Properties predicted by machine learning for real and hypothetical materials (not simulated directly)

According to ML-r2SCAN+rVV10, the (010) surface plane of BiLiSeTe in Pna2₁ has an ionization potential of 5.38 eV.

At the ML-DFT-r2SCAN level, CaSeZr₆ in P1̄ shows a shear modulus of elasticity of 35.9 GPa.